- monolayer PtSe2 on Ru(0001): ML-r2SCAN+rVV10 work per unit area to rigidly separate the interface 1.86 J/m^2